About these data: all values are estimated by a machine-learned model of the named method and are neither calculated nor measured. Some random noise has been added.

If you need the pairwise binding energy for an interstitial Mo atom and the S_i defect in adjacent positions in the Si lattice (remark: all defects neutral), ML-predicted HSE06 gives 0.70 eV.
ML-predicted HSE06 | the nearest-neighbour configuration of a single vacancy and a substitutional W atom in silicon | binding energy (drop in energy from two distant neutral defects to one neutral pair) | 2.6 eV
With the ML-predicted HSE06 functional, the binding energy (energy released when two neutral defects form a neutral pair) for the first-neighbour pair formed by a substitutional Se atom and the La-on-Ge substitution in Ge works out to 2.9 eV.
Within ML-predicted HSE06, the neutral complex binding energy for the Si monovacancy paired with Mn at a site normally held by Ge at nearest-neighbour distance in SiGe comes to 1.60 eV.
The entry for the nearest-neighbour configuration of a single Cu interstitial and the N_Si substitutional defect in SiGe, ordered as zinc blende (the real alloy is random) records the ML-predicted HSE06 pairing energy (isolated neutral defects minus neutral pair, positive if bound) as about 1.1 eV.
The ML-predicted r2SCAN prediction for the relaxed separation energy per unit area of Au(001) on NaCl(110) (rock salt structure) with Cl at 2/3 monolayer coverage between them (remark: not checked against measurements) is 0.2 J/m².
Within the ML-predicted r2SCAN+rVV10 approximation, the relaxed work of separation (cost per unit area of detaching the film, with the impurity on the more favourable face) for C-ended tungsten carbide-type WC(0001) covered first with F at a coverage of 2/3 ML and then with Zn(0001) (remark: this method has passed no lab check, and failed one on pairs that react) takes the value 1.7 J/m2.
The short answer is that the ML-predicted r2SCAN minimum segregation energy (interface minus semiconductor interior, at the most favourable site) for an interface between W and SiGe(001) containing an interstitial Ni atom (remark: an idealized interface) is -2.1 eV.
For the energy of segregation (dopant at the optimal interface site minus dopant in the semiconductor) of substitutional In on the Ge site placed at the C49-TiSi2-on-Ge(110) interface (remark: an idealized interface), ML-predicted r2SCAN yields -0.7 eV.
Q: What is the ML-predicted HSE06 binding energy (separated minus paired, all defects neutral) for the nearest-neighbour configuration of Br at a site normally held by O and an extra F atom between lattice sites in monoclinic HfO2? A: 3.77 eV.
As for a single Se3ZnV defect in Si (Fd-3m), the total association energy (energy released when the vacancy and all dopants come together, all species neutral) with ML-predicted HSE06 comes out at 10.0 eV.
Our ML-predicted r2SCAN estimate of the interfacial dopant segregation energy for S on a host lattice site at the YH2/Si(001) interface (remark: an idealized interface) is -3.4 eV.
For the pair dissociation energy (energy needed to split the neutral pair into isolated neutral defects) of a complex of Ga on the W sublattice and P occupying one S site at nearest-neighbour separation in WS2 (P63/mmc), ML-predicted HSE06 yields 0.3 eV.
Note on a complex of a substitutional P atom and Cl on a host lattice site at nearest-neighbour separation in Ge (Fd-3m): binding energy (energy released when two neutral defects form a neutral pair) with ML-predicted HSE06 is 1.5 eV.
If you need the binding energy (separated minus paired, all defects neutral) for an extra Nb atom between lattice sites and one Zn atom in place of a host Al atom side by side in wurtzite AlN, ML-predicted HSE06 gives about 5.69 eV.
